Throughout this document, values are a machine-learned model's estimates of what the named functional would produce, not calculations or measurements. Some random noise has been added.

Question: For a single Hf interstitial trapped by a monovacancy with three N substituted in its first shell in Si, what is the interstitial detachment energy (cost of moving the added interstitial far from the cluster, all species neutral) in ML-predicted HSE06? Answer: 2.6 eV.
Density functional theory with ML-predicted HSE06 puts the stepwise interstitial binding energy for the Al interstitial trapped by a vacancy whose nearest neighbours include one Be in silicon (remark: all defects neutral) at 5.1 eV.
Result for the vacancy-centred PIn3V cluster in Ge, ML-predicted HSE06 level, vacancy-dopant cluster binding energy (amount by which the neutral cluster lies below all its isolated neutral parts): 4.17 eV.
The interfacial work of separation (both surfaces relaxed, impurity retained by the one that binds it more strongly) that ML-predicted r2SCAN assigns to Pd(111) on MoB(112) (α-MoB structure) with an amount of Mg equivalent to 1/2 ML where the two meet (remark: not checked against measurements) is about 2.0 J/m2.
[ML-predicted r2SCAN+rVV10] The relaxed interfacial work of separation for Sc(0001)/spinel-type MgAl2O4(001) with 7.7 F atoms per square nanometre between film and substrate (remark: this method failed a lab check: a work of adhesion's change between two substrates) is 0.3 J/m2.
The ML-predicted r2SCAN functional places the relaxed separation work for the Nb(110)/HfSiO4(101) (zircon structure) stack with a sheet density of 9.7e14 Cl atoms per cm² between the layers (remark: not checked against measurements) at about 0.22 J/m2.
The neutral binding energy (referenced to the two isolated neutral defects, positive if pairing is favoured) that ML-predicted HSE06 assigns to the nearest-neighbour configuration of one Pd atom in place of a host Si atom and Sr at a site normally held by Si in SiGe (F-43m) is about 1.4 eV.
Evaluating the relaxed work of separation for a layer of Sb(0001) on a substrate of TiSi2(111) (C54 structure) with F at 1.29 monolayer coverage sandwiched between them (remark: not checked against measurements) with ML-predicted r2SCAN gives 0.1 J/m².
The predicted bulk-to-interface segregation energy for Ta on Ge(111) with Be occupying one Ge site at the interface (remark: an idealized interface), using ML-predicted r2SCAN, is -0.1 eV.
For the pair binding energy (energy of the isolated neutral defects minus that of the neutral pair) for the nearest-neighbour pair of an interstitial Ta atom and a single C atom replacing Ge in SiGe (F-43m), the ML-predicted HSE06 value is 0.5 eV.
The ML-predicted r2SCAN data give the segregation energy (energy change on moving the dopant from inside the semiconductor to its most stable interface site) for the Mo3Ge (A15)/Si(110) interface with S on the Si sublattice (remark: an idealized interface) as -2.3 eV.
In the ML-predicted HSE06 description of the Se vacancy and substitutional Cd on the W site on neighbouring sites in monolayer WSe2 (remark: all defects neutral), the defect-pair binding energy is 1.5 eV.
Checked the ML-predicted r2SCAN relaxed work of separation (cost per unit area of detaching the film, with the impurity on the more favourable face) for the Ru(0001)/MoN(10-10) (δ-MoN structure) boundary decorated with 7.2 atoms of S per square nanometre (remark: not checked against measurements) and got 0.4 J/m².
If ML-predicted r2SCAN is used for the Te_Ge substitutional defect placed at the HfRh-on-Ge(001) interface (remark: an idealized interface), the resulting interfacial segregation energy (energy at the preferred interface site, taking the semiconductor interior as zero) is -2.0 eV.
